Surrogate-model predictions

ZrSi(010) (Cmcm) on HfSe3(101) (P2_1/m) by surrogate r2SCAN+rVV10 (remark: this method failed a lab check: work of separation) => work of separation per unit area 1.21 J/m^2
Pnma Ni2Ge(100) on P63/mmc AuSn(0001) by surrogate r2SCAN+rVV10 => work of separation per unit area 2.3 J/m^2
P-3m1 CaI2(0001) on P2/c GdTaO4(010) by surrogate r2SCAN+rVV10 => work of separation per unit area 0.22 J/m^2
Li3NbO4(110) (I-43m) on CdSe(110) (F-43m) by surrogate r2SCAN+rVV10 => work of separation per unit area 0.49 J/m^2
Li2Te(110) (Fm-3m) on GaP(110) (F-43m) by surrogate r2SCAN+rVV10 => work of separation per unit area 0.46 J/m^2
Ccce AuSn4(001) on R-3m As(0001) by surrogate r2SCAN+rVV10 => work of separation per unit area 0.5 J/m^2
P63/mmc Ru(0001) on I4122 CdAs2(110) by surrogate r2SCAN+rVV10 (remark: this method failed a lab check: work of separation) => work of separation per unit area 2.83 J/m^2
Fm-3m Co2MnSn(100) on R-3m KLaO2(10-14) by surrogate r2SCAN+rVV10 (remark: this method failed a lab check: work of separation) => work of separation per unit area 1.28 J/m^2